Machine-learning estimates, not calculations

CaAgAs(10-10) with a cubic CdS(111)B overlayer; ML-predicted r2SCAN+rVV10; work of separation 1.38 J/m²
I4/m CsAgO(100) on I41/amd YVO4(110); ML-predicted r2SCAN+rVV10; work of separation 0.66 J/m²
YPt2(110) with a NbC(100) overlayer; ML-predicted r2SCAN+rVV10; work of separation 2.68 J/m²
TbHg(100) with a LiGa(111) overlayer; ML-predicted r2SCAN+rVV10; work of separation 1.79 J/m²